compound	symmetry	method	width of the photon-energy range with hyperbolic dispersion [eV]
Ta2Ti4Al2Cr6Re	Cmmm	ML-r2SCAN	0.000